Predictions of a model fitted to DFT for real and hypothetical materials (not calculations).

We ran ML-DFT (r2SCAN) on Al at infinite dilution in Rh and found that its heat of solution from its element is -2.0 eV.
We ran ML-DFT (r2SCAN) on a dilute Mn solute in In (I4/mmm) and found that its heat of solution from its element is 0.4 eV.